formula; symmetry; case; theory; remark; result
Si1−xGex (x = 0.53125)/Si1−xGex (x = 0.25) interface on a (001) Ge substrate; -; -; ML-HSE06+SOC; this method failed a lab check; conduction band offset of Si0.75Ge0.25 with respect to Si0.46875Ge0.53125 -0.27 eV
Ba4ZnB3N6; Im-3m, #229; -; ML-r2SCAN; -; bulk modulus K 73 GPa
TiOs on Ge(110); -; -; ML-r2SCAN; -; γ_int 1.15 J m-2
Ag2CdGeTeSe3; Cm, #8; Br substitutional on Se (BrSe), in the growth that favours it most; ML-r2SCAN+rVV10 with HSE06 band edges; further charges may be stable; defect formation energy at mid-gap 0.76 eV
non-crystalline Al2O3–Ta2O5 (62 mol% Al2O3, 38 mol% Ta2O5); -; -; ML-r2SCAN with HSE06's shift; "a learned potential made the glass; this method failed a lab check"; predicted Tauc bandgap Eg 4.95 eV
Bi(0001) deposited on rock salt-structured BaO(110); -; -; ML-r2SCAN+rVV10; this method failed a lab check; work of separation W_sep 0.71 J m-2
Cd12Zn3NbTe16; I-42m, #121; -; ML-HSE06; -; predicted E_gap 0.74 eV
AlAs(100)/BaB2O4(11-20) interface; -; -; ML-r2SCAN+rVV10; this method failed a lab check; work of separation W_sep 1.15 J m-2